A fitted model's guesses for possibly hypothetical materials.

[ML-r2SCAN+rVV10] trigonal Br6CsKPu (space group P-31c): m_h = 13.1 m_0
[ML-r2SCAN+rVV10] trigonal NaCo(SCAs)3·3H2O (space group P-3): m_h = 4.9 m_0